Rough figures, taken from calculations and perturbed at random

When an interstitial H atom in the first coordination shell of N at a site normally held by O in θ-Al2O3 is calculated with approximate HSE06, the binding energy (positive if they attract) (Fermi level at the valence band's top) is -1.39 eV.
When the O vacancy and Ga occupying one Zn site side by side in wurtzite ZnO (P63mc) is calculated with approximate HSE06, the charge-neutral pair binding energy is -0.27 eV.
We ran approximate HSE06 on substitutional Ge on the Si site in the first coordination shell of Ge occupying one Si site in β-Si3N4 and found that its E_B (neutral) is -0.22 eV.
We ran approximate HSE06 on Ge on Si's site next to a vacancy of Si in α-quartz SiO2 (remark: Ge_Si–v_Si(-4) has rearranged away from the named sites; Ge_Si–v_Si(-4) may not be converged; Ge_Si–v_Si can rearrange into a lower defect; v_Si(-4) may not be converged) and found that its binding energy when E_F lies at the conduction band's bottom is 0.13 eV.
When Si on Zr's site next to Ta on Zr's site in monoclinic ZrO2 is calculated with approximate HSE06, the complex binding energy for total charge +1 is 0.31 eV.
When a complex of Mn substituting for Ga and P at a N site in wurtzite GaN is calculated with approximate HSE06, the binding energy for Mn_Ga(0) + P_N(0) → Mn_Ga–P_N(0) is 0.81 eV.
When the Sn_Hf-Cu_i pair in monoclinic HfO2 (P21/c) is calculated with approximate HSE06, the binding energy (positive if they attract) (Sn_Hf(-2) + Cu_i(+1) → Sn_Hf–Cu_i(-1)) is 1.36 eV.
When Te on Si's site next to interstitial N in silicon is calculated with approximate HSE06, the binding energy (positive if they attract) (between neutral defects) is 1.73 eV.
We ran approximate HSE06 on a nearest-neighbor pair of a vacant O site and F at an O site in Hf0.5Zr0.5O2 in hafnia's polar orthorhombic form, with Hf and Zr in alternate (001) planes and found that its binding energy (positive if they attract) (Fermi level at mid-gap) is -0.41 eV.
We ran approximate HSE06 on the Ge_Si-V_C complex in 4H-SiC and found that its energy released by the reaction Ge_Si(0) + v_C(+2) → Ge_Si–v_C(+2) is 0.89 eV.